Surrogate-model predictions

HfO2 [Pca21], N migration by the interstitial mechanism, polar orthorhombic, charge +3 by ML-DFT (r2SCAN) -> migration barrier 0.93 eV
bixbyite In2O3 [Ia-3], N on O's site next to Y on In's site by ML-estimated hybrid DFT (HSE06) (remark: shallow levels aren't counted) -> trap level E$_t$ − E$_v$ (0/-1) 2.04 eV
beta-Si$_3$N$_4$ [P6$_3$/m], Sr-La pair ($\mathrm{Sr_{Si}}$–$\mathrm{La_{Si}}$) by ML-predicted hybrid DFT (HSE06) (remark: shallow levels aren't counted) -> trap depth E$_c$ − E$_t$ (-2/-3) 2.83 eV
2H-MoS2 [P63/mmc], Ag on Mo's site next to Fe on Mo's site by ML-estimated hybrid DFT (HSE06) (remark: shallow levels aren't counted) -> trap depth E$_c$ − E$_t$ (-1/-2) 0.5 eV